A fitted model's guesses for real and hypothetical materials (not simulated directly).

Calculations on Mg_Al in CdAlAsSe (space group R3m) with ML-r2SCAN+rVV10 with HSE06 band edges (remark: further charges may be stable) yield a transition level above valence band (0/-1) of 0.1 eV. Calculations on MnAu3In20Se32 (space group Fmm2) with ML-r2SCAN+rVV10 yield a shear modulus of 12 GPa. With ML-r2SCAN meta-GGA, we obtain for Nb and Ag on each other's sites in ZrNbAg (space group P4/nmm) (charge: 0) an energy to exchange two nearby atoms of 1.2 eV. Calculations on Sb_Te in La2Ag2O2TeSe (space group P4mm) (under the most favorable growth conditions for the defect) with ML-r2SCAN with HSE06 band edges (remark: further charges may be stable) yield a formation energy with Fermi level in mid gap of 1.4 eV. Calculations on the In0.125Ga0.875As/In0.25Al0.75P interface on a (001) In0.125Ga0.875As substrate with ML-HSE06 + spin-orbit coupling (remark: this method failed a lab check) yield a hole barrier from the first layer into the second of 0.8 eV. With ML-r2SCAN meta-GGA, we obtain for Y3BaSb2 (space group P6_3/mmc) a predicted band gap of 0.0 eV. Calculations on Ti0.7P0.3O2.15/1L-WSe2 with ML-r2SCAN with hybrid band edges (remark: a learned potential made the glass; this method failed a lab check) yield an electron barrier of -0.2 eV. With ML-r2SCAN meta-GGA, we obtain for the (100) surface of Mo3Ga (space group Pm-3n) a surface energy of 2.8 J/m². Calculations on CaLa3Cu4N4 (space group C2/c) with ML-r2SCAN+rVV10 yield a bulk modulus of 111 GPa. With ML-r2SCAN meta-GGA, we obtain for the interface between crystalline AgIr and Al2O3, interfacial oxygen 7 nm⁻² (remark: a learned potential made the glass; this method failed a lab check) an effective work function of 6.2 eV. Calculations on a Nb3Si2 (110)/Sr2TiO4 (110) junction with ML-r2SCAN+rVV10 (remark: this method failed a lab check) yield a work of separation of 2.0 J/m². With ML-HSE06 hybrid DFT, we obtain for Mg3Cr2S6 (space group R3) an electronic permittivity of 6.2. With ML-r2SCAN meta-GGA, we obtain for EuGa (space group Cmcm) (remark: without LO-TO splitting) a top optical phonon of 181 cm⁻¹. With ML-RPBE, we obtain for the (111) face of MoNiBe4 (space group F-43m) an adsorption energy of S by RPBE of -2.4 eV. Calculations on Mn (space group Fm-3m) with ML-r2SCAN meta-GGA yield an energy of formation of 0.0 eV per atom. Calculations on amorphous Ga19Ge2Se68S11 with an ML model of a learned potential yield a density of 4.1 g/cm³. With ML-HSE06 + spin-orbit coupling, we obtain for the Hg0.625Zn0.375Te/CdTe interface on a (110) MgTe substrate (remark: this method failed a lab check) a hole barrier from the first layer into the second of 0.3 eV. Calculations on Ga_Sr in ordered Sr0.2Ca0.8O (space group C2/m) with ML-DD-RSH-CAM (remark: further charges may be stable) yield a transition level above valence band (+1/0) of 4.9 eV. With ML-r2SCAN meta-GGA, we obtain for Zr5Cu4B6W4 (space group P4mm) an energy of formation of -0.5 eV per atom. Calculations on KVO2F2 (space group P21) with ML-r2SCAN+rVV10 yield a shear modulus of 22 GPa. With ML-r2SCAN+U and HSE06, we obtain for BaBi2Al2O7 (space group R32) an electronic permittivity of 3.2. With ML-r2SCAN meta-GGA, we obtain for MgBe3Te4 (space group C2) a bulk modulus of 52 GPa. Calculations on Ca4Ce2Ni9B12Pt3 (space group P3m1) with ML-r2SCAN meta-GGA yield an energy of formation of -0.6 eV per atom.